Surrogate-model predictions (not simulated directly)

compound & symmetry & system & method & remark & result \\
\hline
Tl2Sn2O7 & Fd-3m & - & ML-r²SCAN & - & static relative permittivity 19.5 \\
tetragonal LuNaNbO$_5$Rb & P4/nmm & Rb vacancy defect, growth conditions most conducive to defect formation & ML-r²SCAN with HSE06 band edges & further charges may be stable & energy of defect formation with the Fermi level at the gap centre 0.10 eV \\
tetragonal CaFe$_4$Ga$_8$ & I4/mmm & - & ML-r²SCAN & - & plasma energy ħω_p 3.88 eV \\
hexagonal Ge$_7$Ni$_{12}$Pr$_2$ (0001) & P$\bar{6}$ & - & ML-r²SCAN & - & surface energy γ 1.52 J/m² \\
orthorhombic Cu$_2$IIn & Imm2 & - & ML-r²SCAN & - & formation energy from the elements -0.03 eV per atom \\
rhombohedral ordered CdSe$_{0.8}$S$_{0.2}$ (11$\bar{2}$0) & R3m & - & ML-r²SCAN & - & ionization potential 6.04 eV \\
Mg2Cd2Hg2Te3Se3 & Imm2 & - & ML-r²SCAN+rVV10 & - & isotopically pure average lattice thermal conductivity at room temperature (r2SCAN, BTE) 0.84 W/m-K \\
V3GaAl & C2/m & (100) surface & ML-r²SCAN & - & surface energy γ 1.94 J/m² \\